Estimates for ideal, clean interfaces

Crystal & Functional & Remark & Separation work [J/m²] \\
\hline
rhombohedral Sr$_2$NBr(0001) with a tetragonal NbTe$_4$(100) overlayer & estimated r2SCAN+rVV10 & this method failed a lab check: work of separation & 0.2 \\
fcc Au(100) with a tetragonal TiAl(101) overlayer & estimated r2SCAN+rVV10 & - & 3.6 \\